| Crystal | Space group | Method | Result |
|---|---|---|---|
| Rh2MgLa | Pnma, No. 62 | ML-r2SCAN | stiffness coefficient c12 75 GPa |
| Ca4Ac3H6Pb2Cl15 | P1, No. 1 | ML-r2SCAN | r2SCAN E_g w/o SOC 4.34 eV |